CeAmS<sub>6</sub> (Amm2)
functional: ML-hybrid DFT (HSE06)
predicted E<sub>gap</sub>: 0.28 eV

Sb<sub>3</sub>AsSe<sub>6</sub> (P2<sub>1</sub>/m)
functional: ML-HSE06+D3
predicted E<sub>gap</sub>: 0.31 eV

Hf<sub>18</sub>SbN<sub>23</sub> (Pm)
functional: ML-hybrid DFT (HSE06)
predicted E<sub>gap</sub>: 1.03 eV

PbSc<sub>2</sub>Te<sub>3</sub> (Immm)
functional: ML-hybrid DFT (HSE06)
predicted E<sub>gap</sub>: 0.00 eV

IrSCl (P-4m2)
functional: ML-hybrid DFT (HSE06)
predicted E<sub>gap</sub>: 1.99 eV

Hf<sub>2</sub>SiGeRh<sub>4</sub> (I-42m)
functional: ML-hybrid DFT (HSE06)
predicted E<sub>gap</sub>: 0.00 eV

Fr<sub>2</sub>SrSnBr<sub>6</sub> (Fm-3m)
functional: ML-hybrid DFT (HSE06)
predicted E<sub>gap</sub>: 3.75 eV

Sr<sub>4</sub>Fe<sub>9</sub>O<sub>17</sub> (C2)
functional: ML-hybrid DFT (HSE06)
predicted E<sub>gap</sub>: 1.51 eV

Na<sub>8</sub>As<sub>2</sub>Se (Immm)
functional: ML-hybrid DFT (HSE06)
predicted E<sub>gap</sub>: 0.99 eV

CaBeSi<sub>2</sub>C<sub>3</sub> (P6<sub>3</sub>/mmc)
functional: ML-DD-r2SCANH
predicted E<sub>gap</sub>: 1.50 eV

C<sub>12</sub>H<sub>12</sub>Cl<sub>4</sub>O<sub>2</sub> (C2/c)
functional: ML-hybrid DFT (HSE06)
predicted E<sub>gap</sub>: 4.93 eV

SrCuInS<sub>3</sub> (P2<sub>1</sub>/m)
functional: ML-GW (G₀W₀@r2SCAN)
predicted E<sub>gap</sub>: 1.46 eV